{"formula": "Pm-3m SrTl(111) on I4/mcm RbN3(112)", "xc": "ML-r2SCAN+rVV10", "remark": "this method failed a lab check", "work of separation [J/m2]": 0.49}